Approximate values from a learned model for possibly hypothetical materials (not first-principles results).

With ML-r²SCAN, we obtain for Y₃Mo₂N₆ (I4/mmm) a states at Fermi level with spin-orbit coupling of 0.336 per eV per atom.

With ML-r²SCAN, we obtain for HfZn₂ (I4₁/amd) a states at Fermi level with spin-orbit coupling of 0.488 per eV per atom.

With ML-r2SCAN+rVV10, we obtain for Sn₃BiSb₇Te₂₃ (P6̄m2) a states at Fermi level with spin-orbit coupling of 0.308 per eV per atom.

With ML-r²SCAN, we obtain for Nb4Co2C3Sb3 (C2/c) a states at Fermi level with spin-orbit coupling of 0.371 per eV per atom.